compound & functional & shortest nearest-neighbour distance across the interface [angstrom] \\
\hline
rutile ruthenium dioxide (110) on top of rhombohedral bismuth(0001) & ML-r2SCAN+rVV10 & 2.21 \\
tetragonal HgCdTe$_2$(100) [zincblende (110)] on top of fcc palladium(110) & ML-r2SCAN+rVV10 & 2.55 \\
Im-3m Nb(110) on Pm-3m NiAl(110) & ML-r2SCAN+rVV10 & 2.56 \\
monoclinic zirconium triselenide (001) on top of hexagonal cadmium sulfide (10-10) & ML-r2SCAN+rVV10 & 3.17 \\
tetragonal Sr$_4$P$_2$O(001) on top of orthorhombic barium zinc fluoride (010) & ML-r2SCAN+rVV10 & 2.46 \\
fcc palladium(100) on top of tetragonal scandium vanadate (100) & ML-r2SCAN+rVV10 & 2.08 \\
Pnna GeAsSe(001) on R-3c AlF3(0001) & ML-r2SCAN+rVV10 & 2.88 \\
tetragonal Ti$_5$Si$_4$(001) on top of rock-salt thorium monophosphide (100) & ML-r2SCAN+rVV10 & 2.34 \\
Im-3m Mo(110) on P63/mmc Li3P(10-10) & ML-r2SCAN+rVV10 & 2.47 \\
cubic LaRh$_2$(100) on top of tetragonal Y$_2$BiO$_2$(101) & ML-r2SCAN+rVV10 & 2.18 \\
Cmcm ScGe2(001) on Fd-3m Ge(110), fit 2 & ML-r2SCAN+rVV10 & 2.45 \\
tetragonal cadmium diarsenide (100) on top of silicon carbide (110) [F-43m] & ML-r2SCAN+rVV10 & 2.10 \\
C49 zirconium disilicide (010) on top of orthorhombic potassium niobate (100) & ML-r2SCAN+rVV10 & 2.02 \\
orthorhombic barium magnesium fluoride (010) on top of tetragonal barium titanate (100) & ML-r2SCAN+rVV10 & 2.10 \\
P41212 SiO2(100) on Fm-3m PtBr3(110) & ML-r2SCAN+rVV10 & 1.97 \\
bcc molybdenum(111) on top of trigonal SrZn$_2$As$_2$(0001) & ML-r2SCAN+rVV10 & 2.55 \\
P4/nmm ZrS(001) on I4/mmm Bi2O2Se(103) & ML-r2SCAN+rVV10 & 2.23 \\
cubic ScPt(110) on top of antifluorite diiridium phosphide (100), coincidence cell 2 & ML-r2SCAN+rVV10 & 2.54 \\
Fm-3m Cu(100) on P-4m2 HgCdTe2(100) [zincblende (110)] & ML-r2SCAN+rVV10 & 2.55 \\
tetragonal Hf$_3$Ge(100) on top of cubic rubidium sulfide (111) & ML-r2SCAN+rVV10 & 2.53 \\
orthorhombic CsCuO(010) on top of titanium dioxide (101) [P4$_2$/mnm] & ML-r2SCAN+rVV10 & 3.01 \\
η′-Cu$_6$Sn$_5$(001) on top of rhombohedral aluminum fluoride (11-20) & ML-r2SCAN+rVV10 & 2.22 \\
tetragonal tin dioxide (100) on top of orthorhombic ruthenium diantimonide (110) & ML-r2SCAN+rVV10 & 2.04 \\
rock-salt sodium iodide (100) on top of cubic titanium nitride (100) & ML-r2SCAN+rVV10 & 2.97 \\